ML-r2SCAN+rVV10 gives a film of Pna21 BeSiN2(010) on Cmc21 Al4CO4(110) (remark: this method failed a lab check) a W_sep of 1.44 J/m².